Rough figures, taken from calculations and perturbed at random

{"formula": "alpha-Al2O3", "sg": "R-3c", "case": "C_Al substitutional defect next to the Si_Al substitutional defect", "xc": "approximate HSE06", "thermodynamic +2/+1 level above the valence band [eV]": 4.22}
{"formula": "wurtzite ZnO", "case": "nearest-neighbour pair of Mg occupying one Zn site and substitutional Ag on the Zn site", "xc": "approximate HSE06", "E(+1/0) − E_VBM [eV]": 0.57}